Values estimated by a neural network.

According to ML-r2SCAN with HSE06 band edges, interstitial Na in Na2Se (space group Fm-3m) (in the growth that favours it most) (remark: further charges may be stable) has an energy of defect formation with the Fermi level at the gap centre of -0.7 eV. At the ML-r²SCAN level, V_Cd (q = 0) in orthorhombic Cd3Sn (space group No. 59) (Cd-rich) shows an energy of formation of 0.1 eV.